Machine-learning estimates, not calculations

Within ML-predicted r2SCAN+rVV10, hexagonal Zr5Ge3(10-10) deposited on perovskite PrScO3(001) (remark: this method failed a lab check: work of separation) is found to have a work of separation (WoS) of 2.44 J m⁻².
Within ML-predicted r2SCAN+rVV10, Pm-3m HoTl(100) on Pm-3m YMg(110) is found to have a work of separation (WoS) of 2.18 J m⁻².
Within ML-predicted r2SCAN+rVV10, bcc Na(110) deposited on rhombohedral GeTe(11-20) (remark: this method failed a lab check: work of separation) is found to have a work of separation (WoS) of 0.85 J m⁻².
Within ML-predicted r2SCAN+rVV10, rutile RuO2(110) deposited on TaN(11-20) (P-62m) is found to have a work of separation (WoS) of 1.41 J m⁻².
Within ML-predicted r2SCAN+rVV10, Fm-3m PbF2(110) on I-42m Cu2WS4(001) is found to have a work of separation (WoS) of 0.24 J m⁻².
Fm-3m ZrC(100) on I4/mmm Sr4P2O(001) was studied in ML-predicted r2SCAN+rVV10 (remark: this method failed a lab check: work of separation), where its work of separation (WoS) equals 0.81 J m⁻².
Within ML-predicted r2SCAN+rVV10, hexagonal Ta5N6(0001) deposited on hexagonal Hf3Al3C5(0001) is found to have a work of separation (WoS) of 2.63 J m⁻².
bcc Li(100) deposited on CsCl-type NdZn(100) was studied in ML-predicted r2SCAN+rVV10, where its work of separation (WoS) equals 1.5 J m⁻².
Within ML-predicted r2SCAN+rVV10, CrB-type NiB(010) deposited on fcc Au(111) is found to have a work of separation (WoS) of 2.46 J m⁻².
tetragonal Ta5Ge3(101) deposited on hexagonal MoC(11-20) was studied in ML-predicted r2SCAN+rVV10, where its work of separation (WoS) equals 5.11 J m⁻².
bcc Nb(111) deposited on antifluorite Ir2P(111) was studied in ML-predicted r2SCAN+rVV10, where its work of separation (WoS) equals 6.06 J m⁻².
Within ML-predicted r2SCAN+rVV10, Fm-3m Au(110) on P-43m Cu3VSe4(110) (remark: this method failed a lab check: work of separation) is found to have a work of separation (WoS) of 1.15 J m⁻².
Within ML-predicted r2SCAN+rVV10, cubic LaZn(110) deposited on trigonal MgCl2(0001) (remark: this method failed a lab check: work of separation) is found to have a work of separation (WoS) of 0.34 J m⁻².
Within ML-predicted r2SCAN+rVV10, fcc Co(110) deposited on orthorhombic TiGe2(010) is found to have a work of separation (WoS) of 3.57 J m⁻².
tetragonal InGaP2(001) [zincblende (100)] deposited on rock-salt LiH(100) was studied in ML-predicted r2SCAN+rVV10, where its work of separation (WoS) equals 0.62 J m⁻².
rhombohedral Y2C(0001) deposited on tetragonal ZrO2(100) was studied in ML-predicted r2SCAN+rVV10 (remark: this method failed a lab check: work of separation), where its work of separation (WoS) equals 1.62 J m⁻².
Within ML-predicted r2SCAN+rVV10, orthorhombic PdSi(101) deposited on tetragonal Zr2Ni(211) is found to have a work of separation (WoS) of 3.63 J m⁻².
rhombohedral LiRhO2(10-14) deposited on rhombohedral ZnPtF6(01-12) was studied in ML-predicted r2SCAN+rVV10, where its work of separation (WoS) equals 1 J m⁻².
rhombohedral Zr3O(10-11) deposited on orthorhombic NiGe(011) was studied in ML-predicted r2SCAN+rVV10, where its work of separation (WoS) equals 3.38 J m⁻².
orthorhombic Au2O3(110) deposited on trigonal Ge2Sb2Te5(0001) was studied in ML-predicted r2SCAN+rVV10, where its work of separation (WoS) equals 1.78 J m⁻².
cubic ScAl3(110) deposited on rhombohedral RbTmS2(0001) was studied in ML-predicted r2SCAN+rVV10 (remark: this method failed a lab check: work of separation), where its work of separation (WoS) equals 0.28 J m⁻².
Within ML-predicted r2SCAN+rVV10, orthorhombic PdGe(011) deposited on rhombohedral Sb(0001) is found to have a work of separation (WoS) of 0.77 J m⁻².
cubic HfRu(110) deposited on hexagonal Co(10-11) was studied in ML-predicted r2SCAN+rVV10, where its work of separation (WoS) equals 4.56 J m⁻².
Within ML-predicted r2SCAN+rVV10, hexagonal Mg(10-11) deposited on rhombohedral RbTbSe2(10-14) (remark: this method failed a lab check: work of separation) is found to have a work of separation (WoS) of 0.55 J m⁻².
Within ML-predicted r2SCAN+rVV10, rock-salt PaN(100) deposited on cubic Ag2O(100) (remark: this method failed a lab check: work of separation) is found to have a work of separation (WoS) of 4.6 J m⁻².
Within ML-predicted r2SCAN+rVV10, P6/mmm YB2(10-11) on Fm-3m NdSb(100) is found to have a work of separation (WoS) of 1.43 J m⁻².
rhombohedral SrCN2(01-12) deposited on orthorhombic Bi2S3(100) was studied in ML-predicted r2SCAN+rVV10, where its work of separation (WoS) equals 0.46 J m⁻².
Within ML-predicted r2SCAN+rVV10, L21 Co2MnAl(100) deposited on cubic GaP(100) (remark: this method failed a lab check: work of separation) is found to have a work of separation (WoS) of 3.13 J m⁻².
Within ML-predicted r2SCAN+rVV10, cubic Sr3SnO(110) deposited on cubic GeTe(110) (remark: this method failed a lab check: work of separation) is found to have a work of separation (WoS) of 1.16 J m⁻².
Within ML-predicted r2SCAN+rVV10, D03 Fe3Al(110) deposited on CsCl-type TbZn(110) is found to have a work of separation (WoS) of 3 J m⁻².
cubic LaPd3(110) deposited on rutile IrO2(110) was studied in ML-predicted r2SCAN+rVV10, where its work of separation (WoS) equals 2.88 J m⁻².
Within ML-predicted r2SCAN+rVV10, rhombohedral Al4C3(0001) deposited on orthorhombic BaPdS2(010) is found to have a work of separation (WoS) of 0.82 J m⁻².